Surrogate-model predictions for materials that may not exist (not simulated directly):

[ML-r²SCAN with HSE06's shift] a-La2O3–Nb2O5–MgO (75.2 mol% La2O3, 8.3 mol% Nb2O5, 16.5 mol% MgO) (remark: a learned potential made the glass; this method failed a lab check): predicted Tauc gap = 4.66 eV
[ML-r²SCAN+rVV10] a-As40Sb11Se49 (at.%) (remark: a learned potential made the glass): modulus of elasticity = 17.1 GPa
[ML-r²SCAN+rVV10] amorphous Si71Ir29 oxynitride with 54% N (remark: a learned potential made the glass): ρ = 4.79 g/cm³
[ML-r²SCAN] Sr20Ga5Ir7O44 (Pm), neutral Sr vacancy, Sr-rich: ΔE_f = 6.21 eV
[ML-r²SCAN+rVV10] a-(Ta2O5)0.389(TiO2)0.25(SiO2)0.208(HfO2)0.153 (remark: a learned potential made the glass): modulus of elasticity = 93 GPa
[ML-HSE] Ca3Cr2CoNO5 (P6_3/mmc): predicted band gap = 2.18 eV
[ML-r²SCAN+rVV10 with HSE06 band edges] BaF2 (110) [Fm-3m]/GdTaO4 (001) [P2/c] interface (remark: 4f levels left out): valence-band edge of BaF2 above that of GdTaO4 = -1.86 eV
[ML-r²SCAN+U] Ni2Sc2O5 (P21/c): bulk modulus B = 173 GPa
[ML-r²SCAN+rVV10 with HSE06 band edges] film of Pt2Si (100) [I4/mmm] on BaS (100) [Fm-3m] (remark: this method failed a lab check): Schottky barrier to the conduction band = 0.96 eV
[ML-r²SCAN+U] Co2Te3O7(SeO3) (Pnma): electron effective mass m* = 2.29 m_0
[ML-r²SCAN] silver bismuth ditelluride (AgBiTe2) (Fd-3m): shear elastic modulus = 20.2 GPa
[ML-r²SCAN+rVV10 with HSE06 band edges] AgScO2 (0001) [R-3m]/Rb2PtS2 (011) [Immm] interface: valence-band edge of AgScO2 above that of Rb2PtS2 = -0.52 eV